* TeNi5 in F-43m, No. 216: ML-r²SCAN imaginary dielectric function ε_2 (interband only) at 2 eV 20
* Cl2PdH4 in P4/mmm, at 300 K: ML-r²SCAN 50% thermal conductivity accumulation frequency 50 1/cm